Estimates for ideal, clean interfaces

a ZrN(100) (Fm-3m)/PbTe(100) (Fm-3m) junction was studied in ML-estimated r2SCAN+rVV10 (remark: this method failed a lab check: work of separation), where its W_sep equals 1.1 J m⁻².
TiO2-terminated BaTiO3(001) covered by In(101) was studied in ML-estimated r2SCAN+rVV10 (remark: this method failed a lab check: a work of adhesion's change between two substrates), where its W_sep equals 0.84 J m⁻².